Throughout this document, values are a machine-learned model's estimates of what the named functional would produce, not calculations or measurements. Some random noise has been added.

Next is Os(0001) on ZrO2(101) (tetragonal zirconia structure) with S impurities at 1.1e15 cm⁻² where the two meet (remark: not checked against measurements), where ML-r2SCAN puts the relaxed separation energy per unit area at 0.04 J/m².
The short answer is that the ML-r2SCAN work of separation (relaxed separated slabs minus the joined interface, per unit area, with the impurity on its preferred side) for an interface holding 1.0e15 atoms/cm² of Cl between Sr(111) and Ta-ended Ta2N(10-11) (ε-Fe2N structure) (remark: not checked against measurements) is about 0.89 J/m2.
With the ML-r2SCAN functional, the segregation energy (negative when the best interface site is more stable than a site inside the semiconductor) for a substitutional C atom at the junction of amorphous Ta0.9Nb0.1O2.5 and Si(001) (remark: an idealized interface; a learned potential made the glass) works out to -1.6 eV.
This section concerns a single B interstitial paired with the vanadium interstitial at nearest-neighbour distance in hafnon, HfSiO4, whose neutral-pair binding energy (positive when the pair is more stable than its separate neutral parts) in ML-HSE06 is 1.55 eV.
At the ML-r2SCAN level, the dopant segregation energy (positive if the dopant prefers the semiconductor interior to every interface site) for the Be_Si substitutional defect at the interface of SrSi on Si(110) (remark: an idealized interface) is -1.6 eV.
Density functional theory with ML-r2SCAN puts the work of separation for CuZn(110) deposited over 2.0 atoms of S per square nanometre on Mo2C(111) (ζ-Fe2N structure) (remark: not checked against measurements) at about 1.3 J/m2.
The ML-HSE06 data give the defect binding energy (pair and separate parts all uncharged, positive means bound) for a single Hf vacancy and Br substituting for O side by side in HfZrO4 (Pc) as 6.58 eV.
With exchange and correlation described by ML-HSE06, the association energy (energy released on pairing, with all species neutral) for bixbyite Sc2O3 with Zn at an interstitial site sitting right next to La at a site normally held by Sc is 0.8 eV.
Property: binding energy (separated minus paired, all defects neutral); system: ZnSe containing the H_i defect and the Mn_i defect as nearest neighbours; ML-HSE06 value: 2.3 eV.
Q: What is the ML-HSE06 defect-defect binding energy for the first-neighbour pair formed by an extra Hf atom on the monolayer and Si occupying one Se site in monolayer WSe2 (remark: all defects neutral)? A: 1.48 eV.
The entry for Ni(001) on TiO2-ended cubic perovskite-type BaTiO3(001) with 11.3 atoms/nm² of C where the two meet (remark: not checked against measurements) records the ML-r2SCAN work of adhesion (energy per area to part the interface into relaxed surfaces, leaving the impurity where the energy is lower) as about 0.82 J/m².
